Rough figures, taken from calculations and perturbed at random

Calculations on Ge on Nb moving with a neighbouring V_Nb in bcc Nb with approximate r2SCAN yield a migration barrier (in all three dimensions) of 0.54 eV.
With approximate HSE06, we obtain for Si at a site normally held by Al and a vacancy on the O sublattice side by side in theta-Al2O3 (C2/m) a 0/-1 level, VBM-referenced of 5.95 eV.